Estimated by a model fitted to DFT

Formula  Space group  Case  Functional  Remark  Result
4H-SiC  -  pair made of carbon-site fluorine and the potassium interstitial  ML-HSE06  shallow levels aren't counted  transition level above valence band (+2/+1) 1.99 eV
cubic BAs  F-43m  C on B's site next to Na on B's site  estimated HSE06  shallow levels aren't counted  transition level above valence band (0/-1) 0.7 eV
baddeleyite-type HfO2  -  pair made of hafnium-site niobium and hafnium-site phosphorus  ML-HSE06  shallow levels aren't counted  transition level above valence band (+2/+1) 3.82 eV
monoclinic ordered Hf0.5Zr0.5O2  Pc, monoclinic  pair made of zirconium-site tantalum and hafnium-site tungsten, ordered alloy structure  estimated HSE06  shallow levels aren't counted  transition level above valence band (-1/-2) 4.9 eV